Estimates, from a fitted model

# ML-estimated static dielectric constant; ML-estimated bulk modulus [GPa]; ML-estimated average atomic volume [Å³]; ML-estimated formation energy [eV/atom]
PbTi0.17Hf0.83O3 110, 112, 14.00, -2.69
Eu2FeTe4 17, 36.9, 30.0, -1.16
Nb2DyCsO7 50, 89, 15.19, -3.08
Zn2Se3O8 11, 40.1, 13.90, -1.21
BeOHBr 5.1, 24.3, 14.70, -1.75
BaLu2O4 18, 125, 15.05, -3.64
Eu5B3ClO9 10, 83, 14.85, -3.13
CaMg(GeO3)2 9, 107, 11.73, -2.60